Surrogate-model predictions

a Co₂FeAl(100)/CaSe(100) stack was studied in surrogate r²SCAN+rVV10 (remark: this method failed a lab check: work of separation), where its work of separation equals 1.5 J/m².

Within surrogate r²SCAN+rVV10, a Pt₂Ge₃(100)/Zr₂Si(101) stack is found to have a work of separation of 3.9 J/m².

Within surrogate r²SCAN+rVV10, Bi(0001) on top of Sr-terminated cubic perovskite-structured SrVO₃(001) (remark: this method has passed no lab check, and failed one on pairs that react) is found to have a work of separation of 0.6 J/m².

R-3m Bi4Se3(0001) on Pcca BiGaO3(010) was studied in surrogate r²SCAN+rVV10 (remark: this method failed a lab check: work of separation), where its work of separation equals 0.3 J/m².

a CuSe₂(010)/CaMgC₂O₆(10-11) stack was studied in surrogate r²SCAN+rVV10 (remark: this method failed a lab check: work of separation), where its work of separation equals 0.3 J/m².

Within surrogate r²SCAN+rVV10, a ScSb(100)/cubic C(110) stack (remark: this method failed a lab check: work of separation) is found to have a work of separation of 2.1 J/m².

a Pd₃S(001)/Ti₃Al(20-21) stack was studied in surrogate r²SCAN+rVV10, where its work of separation equals 3.8 J/m².

Within surrogate r²SCAN+rVV10, a Ti₃Se₄(10-10)/ScF₃(110) stack (remark: this method failed a lab check: work of separation) is found to have a work of separation of 0.8 J/m².

Within surrogate r²SCAN+rVV10, a Cd(10-10)/WC(10-11) stack is found to have a work of separation of 2.4 J/m².

a La₂SiO₅(100)/SrIn₂O₄(001) stack was studied in surrogate r²SCAN+rVV10, where its work of separation equals 1.2 J/m².

a TbTe(100)/Ti₂O₃(0001) stack was studied in surrogate r²SCAN+rVV10, where its work of separation equals 1.5 J/m².

Within surrogate r²SCAN+rVV10, P-31m Ta2N(11-2-1) on I41/amd Sn(100) is found to have a work of separation of 2.4 J/m².

an InBi(001)/GeS(001) stack was studied in surrogate r²SCAN+rVV10 (remark: this method failed a lab check: work of separation), where its work of separation equals 0.3 J/m².

a Ta₂AlC(0001)/ilmenite-type CaSnO₃(0001) stack was studied in surrogate r²SCAN+rVV10 (remark: this method failed a lab check: work of separation), where its work of separation equals 2.4 J/m².

Within surrogate r²SCAN+rVV10, a Cu₃Al(100)/ZrTe₂(0001) stack is found to have a work of separation of 0.9 J/m².

a TbMg(110)/hexagonal GaN(11-20) stack was studied in surrogate r²SCAN+rVV10 (remark: this method failed a lab check: work of separation), where its work of separation equals 2.5 J/m².

P63/mmc Be(0001) on P6/mmm YB2(11-20) was studied in surrogate r²SCAN+rVV10, where its work of separation equals 2.2 J/m².

Ag(001) on top of bismite-structured Bi₂O₃(−101) was studied in surrogate r²SCAN+rVV10 (remark: this method failed a lab check: a work of adhesion's change between two substrates), where its work of separation equals 0.8 J/m².

Ca(001) on top of orthorhombic perovskite-structured CaZrO₃(001) was studied in surrogate r²SCAN+rVV10 (remark: this method failed a lab check: a work of adhesion's change between two substrates), where its work of separation equals 1.1 J/m².

a BaAg₅(11-21)/InPO₄(011) stack was studied in surrogate r²SCAN+rVV10 (remark: this method failed a lab check: work of separation), where its work of separation equals 1.5 J/m².

Within surrogate r²SCAN+rVV10, P63/mcm Ti5Si3(10-11) on Cmmm Ta5B6(010) is found to have a work of separation of 4.9 J/m².

Within surrogate r²SCAN+rVV10, a Cu₃Al(100)/fcc Co(111) stack is found to have a work of separation of 4.1 J/m².

Within surrogate r²SCAN+rVV10, a NdPdBi(110)/BaHI(001) stack is found to have a work of separation of 0.5 J/m².

Mg(0001) on top of N-terminated ε-Fe2N-structured Ta₂N(−12−11) was studied in surrogate r²SCAN+rVV10 (remark: this method has passed no lab check, and failed one on pairs that react), where its work of separation equals 2.5 J/m².